Learned estimates of DFT results (not calculations)

ML-r²SCAN predicts that YZr₂Cu₆ (P6/mmm) has a plasma frequency ωp of 4.44 eV. ML-HSE06 gives ZnMoO₄ (C2/c) an ion-clamped dielectric constant of 4.06. ML-r²SCAN gives YSeO (Immm) a hole effective mass of 0.54 m₀. ML-r2SCAN+rVV10 with HSE06 band edges gives a TiSe₂ contact to monolayer Bi₂Se₃ (remark: this method failed a lab check) an n-type barrier height of 0.00 eV. ML-r²SCAN predicts that crystalline W on amorphous ZrO2 (remark: a learned potential made the glass; this method failed a lab check) has an EWF of 3.97 eV. ML-r²SCAN predicts that SrBi₆V₄O₂₀ (P1̄) has a bulk modulus B0 of 53 GPa. ML-r2SCAN+rVV10 predicts that Si₀.₇₂Al₀.₁₅B₀.₁₃O₀.₉₃N₀.₆₂ glass (remark: a learned potential made the glass) has a formation energy relative to the pure elements of -2.10 eV/atom. ML-r2SCAN+rVV10 gives a Re(101̄0) contact to monolayer HfSe₂ an unrelaxed work of adhesion of 1.58 J/m². ML-r²SCAN predicts that SrAlCo4Ge2 (P2) has a plasma frequency ωp of 2.31 eV. ML-r2SCAN+rVV10 gives 36.6Al₂O₃–20.3La₂O₃–37.4HfO₂–5.7Y₂O₃ glass (mol%) (remark: a learned potential made the glass) a Young's modulus of elasticity of 115 GPa. ML-HSE06 + spin-orbit coupling gives InSb/InAs0.9375Sb0.0625 on InP(001) (remark: this method failed a lab check) a band offset CBM(InAs₀.₉₃₇₅Sb₀.₀₆₂₅) − CBM(InSb) of -0.57 eV. ML-r2SCAN+U predicts that Pr₂MnTiO₆ (P2₁/c) has a bulk modulus B0 of 163 GPa. ML-r²SCAN predicts that amorphous B81Si19 oxynitride with 36% N (remark: a learned potential made the glass) has a total dielectric constant (electronic + ionic) of 4.26. ML-r²SCAN gives Y₂ThSiON₄ (Fmm2) an electron effective mass m* of 1.06 m₀. ML-r²SCAN gives AmRhTeO₆ (P3̄1c) an electron effective mass m* of 12.6 m₀. ML-r²SCAN gives the (001) surface of Hf5GeSi2 (I4/mcm) a surface energy σ of 1.96 J/m². ML-r2SCAN+rVV10 predicts that a Cm ScAl₃N₄(010) [wurtzite (11-20)]/R3̄m KLaO₂(0001) junction, fit 4 (remark: this method failed a lab check) has a W_sep of 0.32 J/m². ML-r2SCAN and r2SCAN+rVV10 gives NP₂Se₆ (P1) an ion-clamped dielectric constant of 7.81. ML-r2SCAN+rVV10 with HSE06 band edges gives the Pd(111)–Al₂SiO₅(001) interface an n-type barrier height of 4.19 eV. ML-r²SCAN predicts that 67SnO₂–18.4HfO₂–8.1In₂O₃–6.5ZnO glass (mol%) (remark: a learned potential made the glass) has a total dielectric constant (electronic + ionic) of 15.6. ML-r²SCAN predicts that a neutral vacancy on the C sublattice in Mo₃C₂ (P3₁21) (C-rich regime) has a formation energy of 0.39 eV. ML-r²SCAN gives the (105) facet of ZrN (I4₁md) a surface energy σ of 2.22 J/m². ML-r²SCAN gives Fr₃RbCd₄Ga₄F₂₄ (Imma) a hole effective mass of 7.2 m₀. ML-HSE06 gives 32.4Al₂O₃–44.1SiO₂–14.7La₂O₃–8.8TiO₂ glass (mol%) (remark: a learned potential made the glass) an estimated bandgap with tail states of 4.98 eV.